# Predictions of a model fitted to DFT for real and hypothetical materials (not first-principles results)

[ML-r2SCAN] Pb2ZrO4 in Pbca: B_0 = 39 GPa